Estimates, from a fitted model

For each compound: ML-estimated Debye temperature [K]; ML-estimated Young's modulus [GPa]; ML-estimated formation enthalpy [eV/atom]; ML-estimated shear modulus G [GPa]; ML-estimated coefficient of thermal conductivity [W/(m K)]
CuSb2Y | 223 71 -0.71 26.5 22.8
K2TiCu1.96Li0.04S4 | 285 52 -1.19 20.6 1.45
GaAs0.98N0.02 | 343 112 -0.40 46.8 18.8
Zn3TeO5Br2 | 249 55 -1.44 20.6 1.79
Sr2Co0.29Fe0.71Te0.89O6 | 426 156 -2.34 61 2.92
Pt3Y2B5 | 357 181 -0.70 68 22.3
IrCuCa | 259 130 -0.31 48.8 22.1
Cr2.9Ni3.1 | 527 276 0.02 108 46.1